# Learned estimates of DFT results for possibly hypothetical materials

We ran ML-r2SCANh on RbKSe [#216] and found that its electronic part of the relative permittivity (ε<sub>el</sub>) is 3.1. When BaSrIn<sub>2</sub>Se<sub>5</sub> [#36] is calculated with ML-DFT-r2SCAN, the electronic part of the relative permittivity (ε<sub>el</sub>) is 6.3.